Estimated by a model fitted to DFT

Calculations on cubic VH2(110) covered by monoclinic Ni3Sn4(001) with estimated r2SCAN+rVV10 yield a separation work of 2.23 J/m². Calculations on P-3m1 Co2AlSi2(11-20) on C2/m NbAs2(20-1) with estimated r2SCAN+rVV10 yield a separation work of 2.33 J/m². Calculations on orthorhombic VB(010) covered by cubic LaS(100) with estimated r2SCAN+rVV10 yield a separation work of 2.26 J/m². With estimated r2SCAN+rVV10, we obtain for hexagonal NbSe2(0001) covered by cubic MgAu(111) a separation work of 1.34 J/m². Calculations on orthorhombic LaCrO3(110) covered by α-GaGeTe(0001) with estimated r2SCAN+rVV10 yield a separation work of 0.39 J/m². Calculations on hexagonal Ho(10-11) covered by trigonal PtSe2(0001) with estimated r2SCAN+rVV10 yield a separation work of 2.64 J/m². Calculations on AlB2-type ThNi2(0001) covered by L12 Ni3Si(110) with estimated r2SCAN+rVV10 yield a separation work of 4.86 J/m². With estimated r2SCAN+rVV10, we obtain for ZrSi2-type HfGe2(010) covered by orthorhombic Cr3C2(100) a separation work of 3.94 J/m². Calculations on rhombohedral Al2O3(0001) covered by hexagonal La(0001) with estimated r2SCAN+rVV10 (remark: this method failed a lab check: work of separation) yield a separation work of 2.02 J/m². Calculations on the Os(0001)/rock salt-structured NaF(110) interface with estimated r2SCAN+rVV10 (remark: this method failed a lab check: a work of adhesion's change between two substrates) yield an ideal work of separation (W_sep) of 0.6 J/m². Calculations on tetragonal AcOBr(001) covered by tetragonal SnO(001) with estimated r2SCAN+rVV10 yield a separation work of 0.16 J/m². With estimated r2SCAN+rVV10, we obtain for P4/mbm RbAlF4(100) on Pmn21 AgCu2PS4(110) a separation work of 0.29 J/m². With estimated r2SCAN+rVV10, we obtain for Rh(111) on Li2SiO3(100) (lithium metasilicate structure) (remark: this method failed a lab check: a work of adhesion's change between two substrates) an ideal work of separation (W_sep) of 0.67 J/m². With estimated r2SCAN+rVV10, we obtain for tetragonal ScVO4(101) covered by cubic PbTe(110) a separation work of 0.6 J/m². With estimated r2SCAN+rVV10, we obtain for Pbcn V2C(110) on I4/mmm TiGa3(112) a separation work of 3.87 J/m². With estimated r2SCAN+rVV10, we obtain for Pm-3m ScPt(110) on F-43m AlAs(110) (remark: this method failed a lab check: work of separation) a separation work of 1.85 J/m². Calculations on rhombohedral Zr3O(10-11) covered by cubic Mo3Ge(100) with estimated r2SCAN+rVV10 yield a separation work of 3.78 J/m². With estimated r2SCAN+rVV10, we obtain for orthorhombic Si2N2O(100) covered by hexagonal Nb2AlC(0001) (remark: this method failed a lab check: work of separation) a separation work of 3.51 J/m². Calculations on hexagonal Tm(0001) covered by rhombohedral Ni3Se2(10-11) with estimated r2SCAN+rVV10 yield a separation work of 3.18 J/m². With estimated r2SCAN+rVV10, we obtain for rhombohedral CuAlO2(01-12) covered by orthorhombic Ag2SeO4(011) a separation work of 1.13 J/m². With estimated r2SCAN+rVV10, we obtain for monoclinic ZrO2(111) covered by monoclinic Ni3Sn4(001) (remark: this method failed a lab check: work of separation) a separation work of 0.77 J/m². With estimated r2SCAN+rVV10, we obtain for the Cr(110)/Al-terminated 211 MAX-structured Ti2AlN(0001) interface (remark: this method has passed no lab check, and failed one on pairs that react) an ideal work of separation (W_sep) of 3.74 J/m². Calculations on trigonal Ni2In3(10-10) covered by L10 NbIr(100) with estimated r2SCAN+rVV10 yield a separation work of 3.48 J/m². With estimated r2SCAN+rVV10, we obtain for cubic SrO(100) covered by cubic V3Ge(100) (remark: this method failed a lab check: work of separation) a separation work of 1.33 J/m². With estimated r2SCAN+rVV10, we obtain for rutile IrO2(110) covered by D8m V5Si3(100) a separation work of 5.32 J/m². With estimated r2SCAN+rVV10, we obtain for rutile RuO2(101) covered by α-V3S(101) a separation work of 4.39 J/m². Calculations on tetragonal CoGa3(100) covered by fcc Au(110) with estimated r2SCAN+rVV10 yield a separation work of 2.55 J/m². Calculations on Fm-3m HfN(100) on R-3 ZnPtF6(12-32) with estimated r2SCAN+rVV10 (remark: this method failed a lab check: work of separation) yield a separation work of 4.11 J/m². With estimated r2SCAN+rVV10, we obtain for Pm-3m VTc(110) on P2/c ScNbO4(110) (remark: this method failed a lab check: work of separation) a separation work of 1.94 J/m². With estimated r2SCAN+rVV10, we obtain for rhombohedral CrCl3(0001) covered by cubic Rb2Te(111) a separation work of 0.2 J/m². With estimated r2SCAN+rVV10, we obtain for cubic BN(110) covered by cubic ZrB12(100) (remark: this method failed a lab check: work of separation) a separation work of 1.83 J/m². With estimated r2SCAN+rVV10, we obtain for Fm-3m Pt(110) on I4/m Nb5Te4(110) a separation work of 2.48 J/m².